Predictions of a model fitted to DFT for possibly hypothetical materials.

[ML-DFT (r2SCAN)] Sc₃Cu₂Si₆Ni₂AgPd (space group Immm): sunlight absorbed by an opaque piece = 44.7 %
[ML-DFT (r2SCAN)] YAg₂In₂ (space group I4/mmm): sunlight absorbed by an opaque piece = 37.2 %
[ML-DFT (r2SCAN)] Pt5SbP (space group P4/mmm): sunlight absorbed by an opaque piece = 43.4 %
[ML-DFT (r2SCAN)] Sc₃CoSb₂ (space group Cmc2₁): sunlight absorbed by an opaque piece = 52.5 %
[ML-DFT (r2SCAN)] Y₃Al₂RhNi₂Sn (space group Amm2): sunlight absorbed by an opaque piece = 45.1 %
[ML-DFT (r2SCAN)] Zr₂NbSi₆ (space group P6/mmm): sunlight absorbed by an opaque piece = 45.1 %
[ML-DFT (r2SCAN)] AlVAu (space group P4/nmm): sunlight absorbed by an opaque piece = 44.5 %
[ML-DFT (r2SCAN)] Sr₂Sc₂Ge₂O (space group I4/mmm): sunlight absorbed by an opaque piece = 60.6 %
[ML-DFT (r2SCAN)] NiCo₄Ga₅ (space group P4/mmm): sunlight absorbed by an opaque piece = 46.5 %
[ML-DFT (r2SCAN)] Zr17Zn8Cu2Ru7 (space group P4/mmm): sunlight absorbed by an opaque piece = 42.7 %
[ML-DFT (r2SCAN)] Pd2AgSi2 (space group P4/mbm): sunlight absorbed by an opaque piece = 45.1 %
[ML-DFT (r2SCAN)] AgV (space group Pmmn): sunlight absorbed by an opaque piece = 37.8 %
[ML-DFT (r2SCAN)] MnPd₆Zn₅ (space group Cmmm): sunlight absorbed by an opaque piece = 36.4 %
[ML-DFT (r2SCAN)] WRh₂Pt (space group Ama2): sunlight absorbed by an opaque piece = 37.3 %
[ML-DFT (r2SCAN)] YMgGa₄ (space group Cmcm): sunlight absorbed by an opaque piece = 28.7 %
[ML-DFT (r2SCAN)] La₈YAl₃Cu₃ (space group I4mm): sunlight absorbed by an opaque piece = 36.5 %
[ML-DFT (r2SCAN)] Sr₄In₃Pt (space group Pmm2): sunlight absorbed by an opaque piece = 45.7 %
[ML-DFT (r2SCAN)] Al₂Pt₂Si (space group Immm): sunlight absorbed by an opaque piece = 38.4 %
[ML-DFT (r2SCAN)] Sr₃Mg₂Zn₉ (space group Immm): sunlight absorbed by an opaque piece = 29.5 %
[ML-r2SCAN+rVV10] Mn2RhTe6 (space group P-31m): sunlight absorbed by an opaque piece = 48.4 %
[ML-DFT (r2SCAN)] LaTiVHgW₂ (space group Pmm2): sunlight absorbed by an opaque piece = 40.1 %
[ML-DFT (r2SCAN)] Ti₃Cu₄Ga₂ (space group R3): sunlight absorbed by an opaque piece = 44.8 %
[ML-r2SCAN+rVV10] Y2MnCo (space group C2/m): sunlight absorbed by an opaque piece = 45.8 %
[ML-DFT (r2SCAN)] Ca2La4AmCo2N3 (space group Immm): sunlight absorbed by an opaque piece = 55.5 %
[ML-DFT (r2SCAN)] Ti₅Al₂Mo₂N (space group R3̄m): sunlight absorbed by an opaque piece = 43.1 %
[ML-r2SCAN+rVV10] Sr₂RhRa (space group P6₃/mmc): sunlight absorbed by an opaque piece = 49.6 %
[ML-DFT (r2SCAN)] Y₃Pd₈Sb₄ (space group Fm3̄m): sunlight absorbed by an opaque piece = 46.8 %
[ML-DFT (r2SCAN)] CuZnAl₂ (space group R3̄m): sunlight absorbed by an opaque piece = 21.9 %
[ML-DFT (r2SCAN)] Al5IrBi3 (space group P63/mcm): sunlight absorbed by an opaque piece = 39.6 %
[ML-DFT (r2SCAN)] GdAuAl (space group P6̄2m): sunlight absorbed by an opaque piece = 43.7 %
[ML-DFT (r2SCAN)] BaY₂In₂ (space group P4/mbm): sunlight absorbed by an opaque piece = 44.8 %
[ML-DFT (r2SCAN)] Ti₈Cr₂Sn₂C₇ (space group P4/mmm): sunlight absorbed by an opaque piece = 46.1 %